Surrogate-model predictions

* Ti3InN(111) covered by AlTi4N3(0001): ML-r2SCAN+rVV10 work of separation 5 J/m²
* RbCaF3(100) covered by tetragonal MoO2(001): ML-r2SCAN+rVV10 (remark: this method failed a lab check: work of separation) work of separation 1.13 J/m²
* P63/mmc Zn(0001) on P4/nmm TmOI(001): ML-r2SCAN+rVV10 (remark: this method failed a lab check: work of separation) work of separation 0.35 J/m²
* Y(0001)/HfO2(101) (tetragonal zirconia structure) interface: ML-r2SCAN+rVV10 (remark: this method failed a lab check: a work of adhesion's change between two substrates) work of separation 2.13 J/m²
* Mo(110)/Li2O(111) (antifluorite type) interface: ML-r2SCAN+rVV10 (remark: this method failed a lab check: a work of adhesion's change between two substrates) work of separation 0.81 J/m²
* Cmcm FeAl6(001) on P63/mcm Y5Si3(10-10): ML-r2SCAN+rVV10 work of separation 2.63 J/m²
* ZnTe(100) covered by cubic CdSe(100): ML-r2SCAN+rVV10 work of separation 1.41 J/m²
* KBr(100) covered by TlBiTe2(10-14): ML-r2SCAN+rVV10 work of separation 0.38 J/m²
* HgPo(110) covered by HfGe2(001): ML-r2SCAN+rVV10 work of separation 1.26 J/m²
* CoSn2(100) covered by Ni3Sn4(100): ML-r2SCAN+rVV10 work of separation 1.95 J/m²
* Ti2GaC(0001) covered by TiAlN2(001) [rock salt (100)]: ML-r2SCAN+rVV10 work of separation 3.42 J/m²
* Pd2B(110) covered by Ta5Si3(101): ML-r2SCAN+rVV10 work of separation 3.6 J/m²
* cubic ZrO2(111) covered by cubic La(111): ML-r2SCAN+rVV10 (remark: this method failed a lab check: work of separation) work of separation 1.72 J/m²
* P6/mmm ThIr5(0001) on Fm-3m InTe(111): ML-r2SCAN+rVV10 work of separation 2.51 J/m²
* NbTe2(20-1) covered by Mo(110): ML-r2SCAN+rVV10 work of separation 2 J/m²
* P21/c Pd7Se2(001) on Fd-3m C(100): ML-r2SCAN+rVV10 (remark: this method failed a lab check: work of separation) work of separation 3.98 J/m²